Formula, Space group, System, Theory, Remark, Result
CeTe2S, Cmcm, -, ML-DFT-HSE06, -, predicted band gap 0.00 eV
CoNb2O6, C2/m, "(20-1) surface, from the bulk band edges", ML-r2SCAN+U, -, ionization potential (IP) 7.98 eV
CoRu/a-ZrO2, -, -, ML-DFT-r2SCAN, a learned potential made the glass, rigid work of separation 2.08 J/m2
Tl(0001) on LaInO3(001) (orthorhombic perovskite structure), -, -, ML-r2SCAN+rVV10 with HSE06 band edges, -, electron injection barrier 1.49 eV
Li16O15Te, Cm, -, ML-HSE06+D3, -, predicted band gap 4.15 eV
GdNiPd2, C222, "neutral gadolinium vacancy (VGd), Gd-rich conditions", ML-DFT-r2SCAN, -, ΔEf 4.00 eV
Nb2WSe6, C2/m, -, ML-r2SCAN+rVV10, -, enthalpy of formation -0.79 eV per atom
amorphous Sn12Se57Te31, -, -, an ML model of a learned potential, -, dens. 4.79 g/cm³
Ga2BiRhI6Cl6(2 0 -3), C2, -, an ML model of the study of adsorption in HSE06 (starting from r2SCAN's structures), -, HSE06 adsorption energy of CO -0.75 eV
MnSe, Fm-3m, -, ML-DFT-HSE06, -, ε_inf 8.0
NaCdAs, P4/nmm, silicon dopant on an arsenic site (SiAs), ML-r2SCAN+rVV10 with HSE06 band edges, further charges may be stable, transition level ε(0/−) measured from the VBM 0.12 eV
Zr6Mn5Fe, Immm, -, ML-DFT-r2SCAN, -, plasma frequency ωp 3.69 eV
MgNiCu14, Amm2, "neutral nickel vacancy (VNi), Ni-rich conditions", ML-DFT-r2SCAN, -, ΔEf 1.03 eV
amorphous P45Zr55, -, -, ML-DFT-r2SCAN, a learned potential made the glass, energy of formation -1.10 eV per atom
amorphous Al0.54Mg0.41Ti0.05O1.32, -, -, ML-r2SCAN+rVV10, a learned potential made the glass, energy of formation -3.12 eV per atom
Fm-3m LaS(100) on I4/mmm Ca4Sb2O(001), -, -, ML-r2SCAN+rVV10, this method failed a lab check, work of interfacial separation 0.76 J/m2